Surrogate-model predictions for real and hypothetical materials

We ran ML-RPBE on the (10-11) rhombohedral Al2AgLi2 surface in R-3m, rhombohedral and found that its adsorption energy of atomic carbon at the GGA-RPBE level is 3.15 eV.